Calculated results with some random noise added

Q: What does approximate HSE06 give for In on Ga's site next to Zn on Ga's site in wurtzite GaN (space group P63mc)?
A: The energy lowering upon pairing, In_Ga(0) + Zn_Ga(-1) → In_Ga–Zn_Ga(-1) is 0.39 eV.

Task: estimate the approximate HSE06 result for a complex of a single Sc atom replacing Hf and a single O vacancy at nearest-neighbour separation in polar orthorhombic HfO2.
Answer: thermodynamic charge transition level (+1/0) from the valence band 3.79 eV

Q: What does approximate HSE06 give for B in place of one Si atom paired with a Si vacancy in 4H-SiC (space group P63mc) (remark: B_Si–v_Si can rearrange into a lower defect)?
A: The location of ε(-1/-2) above the valence band edge is 2.05 eV.